Estimates, from a fitted model

# ML-estimated Poissons ratio
In(FeB)2, 0.26
CsErO₂, 0.27
Ba₀.₉₂Ni₄Sb₇.₂Ge₄.₈ [Im-3], 0.27
P₄Mn₂S₁₃, 0.27
CdFe₁.₉₄Co₀.₀₆B₂, 0.27
Gd₂BaAl₂O₇, 0.25
Hg6H2Se2O13, 0.39
La12Mn2Fe6O29, 0.31
CdS0.3O0.7, 0.39
Tb₃PO₇, 0.30
Nb₅SiB₂, 0.21
Sn0.94Ge0.06S2, 0.24
TiB₀.₂₇₉C₀.₆₅₁, 0.18
Eu0.2Ba0.8 [Im-3m], 0.23
Gd₀.₉₉Y₀.₀₁, 0.25
Mo₅Ge₂Sb, 0.29